1. Os₂Ni₃Sm₃Sr₃O₁₆ [I4mm]: ML-DFT-PBEsol (remark: 4f levels left out) predicted bandgap energy 0.00 eV
2. AlGa₃Sr₃ [Imm2]: ML-r²SCAN+rVV10 K0 37.4 GPa
3. melt-quenched amorphous iron-strontium-cobalt (75 at.% Fe, 13 at.% Sr and 12 at.% Co): ML-DFT (r2SCAN) (remark: a learned potential made the glass) density 6.47 g/cm^3
4. glassy germanium-silicon (28 at.% Ge and 72 at.% Si): ML-r²SCAN+rVV10 (remark: a learned potential made the glass) Young's modulus 98 GPa
5. cubic RuAl(100) covered by cubic LaSb(100): ML-r²SCAN+rVV10 (remark: this method failed a lab check) W_sep 3.40 J m-2
6. 1L HfS₂ supported on As(0001): ML-r²SCAN+rVV10 with HSE06 band edges (remark: this method failed a lab check) Schottky barrier to the conduction band 0.24 eV
7. WO2 [P21/c], (100) surface: ML-r²SCAN+U ionization potential 4.65 eV
8. Li2RhBi [F-43m], (110) surface: ML-RPBE H adsorption energy (RPBE) -0.37 eV